Rough figures, taken from calculations and perturbed at random

approximate HSE06 run on zinc-blende SiGe, As on the Si sublattice paired with B substituting for Ge at nearest-neighbour distance, an ordered alloy finished: binding energy of the neutral pair = 1.22 eV
approximate HSE06 run on crystalline InGaZnO4, with Ga and Zn ordered in rows, Sn on the Ga site paired with a V_Zn vacancy finished: binding energy (attraction positive) for Sn_Ga(+1) + v_Zn(-2) → Sn_Ga–v_Zn(-1) = 1.25 eV
approximate HSE06 run on α-Al2O3, Ga on Al's site next to interstitial O finished: stabilization energy of the pair in Ga_Al(0) + O_i(-2) → Ga_Al–O_i(-2) = -0.24 eV
approximate HSE06 run on zinc-blende AlAs (F-43m), 1NN complex of Be at a site normally held by Al with C substituting for As (remark: Be_Al–C_As(0) may not be converged) finished: reaction energy gain for Be_Al(-1) + C_As(-1) + 2 h⁺ → Be_Al–C_As(0) = -0.11 eV
approximate r2SCAN run on Ge, Te_Ge–V_Ge pair in charge state -2, diamond-cubic finished: migration barrier (in all three dimensions) = 1.46 eV
approximate r2SCAN run on Al (Fm-3m), Zn migration by the vacancy mechanism, fcc, on Al's site, paired with a vacancy of Al finished: migration barrier (in all three dimensions) = 1.19 eV
approximate HSE06 run on wurtzite GaN, As_N-Li_i pair finished: energy lowering upon pairing, As_N(+1) + Li_i(+1) → As_N–Li_i(+2) = -0.16 eV
approximate HSE06 run on β-Ga2O3, As in interstitial configuration, q = +5 (remark: r2SCAN's barrier changed by +0.31 eV from the smaller supercell to the larger, so it may not be converged in the cell's size; In r2SCAN a form with the displaced host atom further from the guest, or the host further rearranged, lies up to 0.4 eV below the lowest compact form) finished: hopping barrier for long-range diffusion (along [0 0 1]) = 1.27 eV
approximate HSE06 run on monoclinic ZrO2, fluorine replacing an oxygen atom next to yttrium in place of one zirconium atom finished: transition level for 0/-1 relative to the VBM = 4.97 eV
approximate HSE06 run on HfSiO4 (I41/amd), substitutional F on the O sublattice beside a F atom occupying an O site (remark: the host may rearrange around F_O–F_O(-2); some electrons of F_O–F_O(-4) may be the host's own) finished: transition level for -2/-4 relative to the VBM = 7.18 eV
approximate r2SCAN run on bixbyite Sc2O3, C_int in the -2 charge state finished: hopping barrier for long-range diffusion (in all three dimensions) = 1.79 eV
approximate HSE06 run on rhombohedral perovskite LaAlO3, one N atom in place of a host O atom and a vacancy left by a missing La atom side by side finished: +2/+1 level, VBM-referenced = 1.01 eV